These calculated values have been blurred a little, so none is exact

1. c-BN, S atom occupying a N site paired with the B vacancy: approximate HSE06 (remark: S_N–v_B(0) has rearranged away from the named sites) reaction energy gain for S_N(+1) + v_B(-1) → S_N–v_B(0) 3.52 eV